Values estimated by a neural network

an ML model of a learned potential gives SiScSrON glass (23.3 at.% Si, 9.1 at.% Sc, 7.1 at.% Sr, 47.2 at.% O and 13.3 at.% N) a density of 3.21 g/cm³. ML-HSE predicts that Ba6Hg2AsBr3 (C2/m, monoclinic) has an estimated band gap of 0.17 eV. ML-r²SCAN gives silicon lanthanum magnesium oxide glass (La/(Si+La+Mg) = 0.31, Mg/(Si+La+Mg) = 0.09) (remark: a learned potential made the glass) an estimated gap with tail states of 4.52 eV. ML-HSE06, on the structure from r2SCAN gives NaH5P2O6 (Fddd, orthorhombic) an electronic permittivity in HSE06 of 2.20. ML-r²SCAN predicts that Sm2Ho3Nb4Si14Rh (Pm-3n, cubic) has a plasma frequency of 2.38 eV. ML-r²SCAN predicts that the (0 0 1) surface of CsLiEu2O4 (cesium lithium europium oxide) (Cmcm, orthorhombic) has a surface energy of 0.57 J/m². ML-r²SCAN predicts that Ti3Ni8Zn5 intermetallic (Pm-3m, cubic) has a plasma frequency of 3.65 eV. ML-HSE gives Se-Sb-Ga-As glass (22 at.% Sb, 17 at.% Ga and 5 at.% As, balance Se) (remark: a learned potential made the glass) an estimated gap without tail states of 2.02 eV. ML-r2SCAN with HSE06 band edges predicts that V3Pt on ZnO(000-1) (remark: this method failed a lab check) has an electron barrier of 0.25 eV. ML-r2SCAN+rVV10 predicts that Sr2CdSe3 (Cc) (remark: without LO-TO splitting) has a highest zone-center phonon of 189 cm⁻¹. ML-HSE predicts that K3PS4 (Pnma) has an estimated band gap of 3.99 eV. ML-r²SCAN gives the (10-12) surface of Hf2CP (P63/mmc) a surface energy of 2.11 J/m². an ML model of the study of adsorption in HSE06 (starting from r2SCAN's structures) predicts that the (01-11) surface of Zr2Sb (zirconium antimonide) (P-3m1, trigonal) has an adsorption energy of S by HSE06 of -3.44 eV. ML-r2SCAN+rVV10 with HSE06 band edges gives ErSb(100)/MgIn2S4(100) (remark: this method failed a lab check; 4f levels left out) an electron barrier of 0.25 eV. ML-r2SCAN+rVV10 with HSE06 band edges predicts that Fm-3m Mg2Sn(111) on P42/mnm GeO2(110) has a valence offset (film less substrate) of 3.81 eV. ML-r2SCAN with HSE06 band edges gives the Mn(Ni) defect in nickelous oxide (F-43m, cubic) (remark: further charges may be stable) a transition level above valence band (+1/0) of 1.45 eV.